Rough figures, taken from calculations and perturbed at random.

Note that the approximate HSE06+SOC conduction band offset of In0.1875Ga0.8125P with respect to Al0.5Ga0.5P for a Ga0.5Al0.5P/Ga0.8125In0.1875P heterostructure on a (001) Al0.375Ga0.625P substrate is 0.15 eV.
For a GaAs0.125P0.5625Sb0.3125/Ge heterostructure on a (110) Ge substrate (remark: this method failed a lab check: barrier for electrons), the approximate HSE06+SOC conduction band offset of Ge with respect to GaAs0.125P0.5625Sb0.3125 is -0.2 eV.
The short answer is that the approximate HSE06+SOC conduction band offset of In0.25Al0.375Ga0.375As with respect to InP for InP/In0.25Al0.375Ga0.375As on InP(001) is about 0.05 eV.
Approximate HSE06+SOC puts the conduction band offset of In0.625Ga0.375As with respect to AlAs0.6875Sb0.3125 for an AlSb0.3125As0.6875/Ga0.375In0.625As heterostructure on a (001) InP substrate at about -0.72 eV.
Using approximate HSE06+SOC, we find that the conduction band offset of AlP0.875Sb0.125 with respect to Al0.75Ga0.25As for Al0.75Ga0.25As/AlP0.875Sb0.125 on GaAs0.25P0.75(110) is -0.29 eV.
For the conduction band offset of Zn0.5625Cd0.4375S0.875Se0.125 with respect to Cd0.25Mg0.75S0.9375Se0.0625 of Cd0.25Mg0.75S0.9375Se0.0625/Zn0.5625Cd0.4375S0.875Se0.125 on GaAs(110), approximate HSE06+SOC yields -0.4 eV.
Next is Hg0.3125Cd0.0625Mg0.625S/CdSe on InP(001), where approximate HSE06+SOC puts the conduction band offset of CdSe with respect to Hg0.3125Cd0.0625Mg0.625S at about -0.18 eV.
Approximate HSE06+SOC puts the conduction band offset of In0.4375Ga0.5625As0.8125Sb0.1875 with respect to In0.25Al0.75As0.375Sb0.625 for In0.25Al0.75As0.375Sb0.625/In0.4375Ga0.5625As0.8125Sb0.1875 on InP0.9375Sb0.0625(001) at about -0.83 eV.
Checked the approximate HSE06+SOC conduction band offset of GaAs with respect to In0.125Al0.125Ga0.75As for an In0.125Al0.125Ga0.75As/GaAs heterostructure on a (001) GaAs substrate and got 0.1 eV.
We report the approximate dielectric-dependent hybrid+SOC conduction band offset of β-Al0.75Ga1.25O3 with respect to β-Al0.25Ga1.75O3 for a β-Ga1.75Al0.25O3/β-Ga1.25Al0.75O3 heterostructure on a (001) β-Al0.75Ga1.25O3 substrate as 0.67 eV.
In this work, the conduction band offset of Cd0.75Mg0.25Se with respect to Cd0.625Mg0.375S0.5625Te0.4375 for a Cd0.625Mg0.375S0.5625Te0.4375/Mg0.25Cd0.75Se heterostructure on a (001) CdS0.5625Se0.4375 substrate at the approximate HSE06+SOC level is about -0.25 eV.
We consider a Ga0.625Al0.375N/Ga0.75In0.25N heterostructure on a (0001) ZnO substrate, for which the approximate HSE06+SOC conduction band offset of In0.25Ga0.75N with respect to Al0.375Ga0.625N is about -0.67 eV.
Q: What is the approximate HSE06+SOC conduction band offset of In0.625Ga0.375As with respect to InAs0.75P0.25 for an InP0.25As0.75/Ga0.375In0.625As heterostructure on a (110) InAs0.75P0.25 substrate? A: -0.41 eV.
Method: approximate HSE06+SOC; property: conduction band offset of GaAs0.5625P0.4375 with respect to Al0.125Ga0.875P; structure: a Ga0.875Al0.125P/GaP0.4375As0.5625 heterostructure on a (001) Al0.125Ga0.875P substrate; value: about 0.0 eV.
The entry for a β-Ga1.5Al0.5O3/β-AlGaO3 heterostructure on a (010) β-Al0.5Ga1.5O3 substrate records the approximate dielectric-dependent hybrid+SOC conduction band offset of β-AlGaO3 with respect to β-Al0.5Ga1.5O3 as about 0.8 eV.
